{"formula": "Ag2PdRuPtF12", "sg": "#3", "xc": "ML-r2SCAN and HSE06", "static dielectric constant": 5.70}
{"formula": "Cs3SiH2BrF2", "sg": "Cc", "xc": "ML-r2SCAN and r2SCAN+rVV10", "static dielectric constant": 6.39}
{"formula": "BaSO(CuO4)", "sg": "#2", "xc": "ML-r2SCAN meta-GGA", "static dielectric constant": 8.7}
{"formula": "half-Heusler HfNiPb", "xc": "ML-r2SCAN and r2SCAN+rVV10", "static dielectric constant": 25.6}
{"formula": "PrAcAl2O6", "sg": "#155", "xc": "ML-r2SCANh", "static dielectric constant": 24.3}
{"formula": "CsTl2CuGe2Te10", "sg": "I4/mcm", "xc": "ML-r2SCAN+rVV10", "static dielectric constant": 33.6}
{"formula": "K6Rb9Fe2C3O15", "sg": "P3m1", "xc": "ML-r2SCAN meta-GGA", "static dielectric constant": 8.2}
{"formula": "La2S3", "sg": "#12", "xc": "ML-PBE0", "static dielectric constant": 18.8}
{"formula": "ordered BeTe0.5S0.5", "sg": "#8", "xc": "ML-r2SCAN meta-GGA", "static dielectric constant": 7.9}
{"formula": "LiCu3Tc6Te3S8", "sg": "#167", "xc": "ML-r2SCAN meta-GGA", "static dielectric constant": 13.4}
{"formula": "KYP2O7", "sg": "#11", "xc": "ML-r2SCAN meta-GGA", "static dielectric constant": 7.3}
{"formula": "boyleite (ZnSO4·4H2O)", "xc": "ML-HSE06 hybrid DFT", "static dielectric constant": 6.15}
{"formula": "CaAgSb", "sg": "#62", "xc": "ML-r2SCAN meta-GGA", "static dielectric constant": 22.7}
{"formula": "BaPb3S4", "sg": "#46", "xc": "ML-r2SCAN and r2SCAN+rVV10", "static dielectric constant": 53.8}
{"formula": "FeTi15O32", "sg": "I-4m2", "xc": "ML-r2SCAN+U and HSE06", "static dielectric constant": 57.3}
{"formula": "SrGe3S4", "sg": "#6", "xc": "ML-r2SCAN meta-GGA", "static dielectric constant": 24.3}